Approximate values from a learned model for materials that may not exist (not simulated directly)

Compound & Method & Remark & Result \\
\hline
film of P6_3/mmc BN(0001) on Pmc2_1 AlGaN2(010) [wurtzite (10-10)], coincidence cell 2 & ML-r²SCAN+rVV10 with HSE06 band edges & - & valence band offset of BN with respect to AlGaN2 0.2 eV \\
film of Fm-3m Ar(110) on P6_1 In2Se3(10-10) & ML-r²SCAN+rVV10 with HSE06 band edges & - & valence band offset of Ar with respect to In2Se3 -4.9 eV \\
film of F-43m ZnSe(110) on I4/mmm Ba2ZrO4(001) & ML-r²SCAN+rVV10 with HSE06 band edges & - & valence band offset of ZnSe with respect to Ba2ZrO4 1.0 eV \\
film of P4_2/nmc ZrO2(100) on R-3m KYS2(0001) & ML-r²SCAN+rVV10 with HSE06 band edges & - & valence band offset of ZrO2 with respect to KYS2 -2.9 eV \\
Fm-3m GeTe(100) on I4/mmm Cs2HgO2(001) & ML-r²SCAN+rVV10 with HSE06 band edges & - & valence band offset of GeTe with respect to Cs2HgO2 0.4 eV \\
film of R-3m RbErS2(0001) on P4_2/nmc HfO2(101), coincidence cell 2 & ML-r²SCAN+rVV10 with HSE06 band edges & 4f levels left out & valence band offset of RbErS2 with respect to HfO2 5.6 eV \\
P63/m Ca5P3O12F(0001) on Pnma CaH2(001) & ML-r²SCAN+rVV10 with HSE06 band edges & - & valence band offset of Ca5P3O12F with respect to CaH2 -2.3 eV \\
film of F-43m SiGe(110) on Pm-3m BaSnO3(110) & ML-r²SCAN+rVV10 with HSE06 band edges & - & valence band offset of SiGe with respect to BaSnO3 3.1 eV \\
film of I4/mmm SnF4(001) on I4/mmm Ca4P2O(101) & ML-r²SCAN+rVV10 with HSE06 band edges & - & valence band offset of SnF4 with respect to Ca4P2O -5.2 eV \\
film of Fm-3m SrO(100) on R3m Sb2TeSe2(0001) & ML-r²SCAN+rVV10 with HSE06 band edges & - & valence band offset of SrO with respect to Sb2TeSe2 -0.3 eV \\
Pnnm CaCl2(010) on I41/amd CaCrO4(110), fit 3 & ML-r²SCAN+rVV10 with HSE06 band edges & - & valence band offset of CaCl2 with respect to CaCrO4 0.9 eV \\
Fm-3m CaTe(100) on Amm2 BaTiO3(100), fit 4 & ML-r²SCAN+rVV10 with HSE06 band edges & - & valence band offset of CaTe with respect to BaTiO3 3.2 eV \\
film of F-43m BeSe(110) on R-3m RbYS2(10-14), coincidence cell 2 & ML-r²SCAN+rVV10 with HSE06 band edges & - & valence band offset of BeSe with respect to RbYS2 0.1 eV \\
film of P-3m1 SnS2(0001) on Fm-3m SrS(100) & ML-r²SCAN+rVV10 with HSE06 band edges & - & valence band offset of SnS2 with respect to SrS -1.5 eV \\
Pnma GeS(100) on F-43m ZnS(111)A & ML-r²SCAN+rVV10 with HSE06 band edges & - & valence band offset of GeS with respect to ZnS 0.7 eV \\
film of P2/c ZnWO4(110) on I4_1/a HfGeO4(001) & ML-r²SCAN+rVV10 with HSE06 band edges & - & valence band offset of ZnWO4 with respect to HfGeO4 0.3 eV \\
film of P4/nmm BaHfN2(001) on R3m MoS2(0001) & ML-r²SCAN+rVV10 with HSE06 band edges & - & valence band offset of BaHfN2 with respect to MoS2 0.7 eV \\
film of P6_3mc AlN(10-10) on R-3m CuAlO2(11-20) & ML-r²SCAN+rVV10 with HSE06 band edges & - & valence band offset of AlN with respect to CuAlO2 -0.9 eV \\
film of Cmcm Al2TiO5(010) on F-43m CuI(110) & ML-r²SCAN+rVV10 with HSE06 band edges & - & valence band offset of Al2TiO5 with respect to CuI -3.4 eV \\
film of Cmcm InI(010) on Pnma NdGaO3(100) & ML-r²SCAN+rVV10 with HSE06 band edges & 4f levels left out & valence band offset of InI with respect to NdGaO3 3.4 eV \\
film of R-3c CaCO3(10-14) on P6_3/mmc BN(0001), coincidence cell 2 & ML-r²SCAN+rVV10 with HSE06 band edges & - & valence band offset of CaCO3 with respect to BN -0.8 eV \\
film of P6_3/mmc YSF(0001) on P2_12_12_1 BaSiO3(001) & ML-r²SCAN+rVV10 with HSE06 band edges & - & valence band offset of YSF with respect to BaSiO3 1.3 eV \\
Pm-3m KZnF3(110) on P63/mmc WSe2(0001), fit 2 & ML-r²SCAN+rVV10 with HSE06 band edges & - & valence band offset of KZnF3 with respect to WSe2 -4.1 eV \\
I4/mmm Dy2O2Te(103) on P63mc GaN(10-10) & ML-r²SCAN+rVV10 with HSE06 band edges & 4f levels left out & valence band offset of Dy2O2Te with respect to GaN 1.5 eV \\